a-HfSiO4 with a crystalline HfZr metal gate by ML-r2SCAN (remark: a learned potential made the glass; this method failed a lab check) -> effective work function 3.91 eV
a-HfO2 with an Au3Si metal gate by ML-r2SCAN (remark: a learned potential made the glass; this method failed a lab check) -> effective work function 4.25 eV
a-HfO2 with a Ga3Be metal gate by ML-r2SCAN (remark: a learned potential made the glass; this method failed a lab check) -> effective work function 3.75 eV
a-ZrO2 with a largely disordered Ni3Zr metal gate by ML-r2SCAN (remark: a learned potential made the glass; this method failed a lab check) -> effective work function 3.81 eV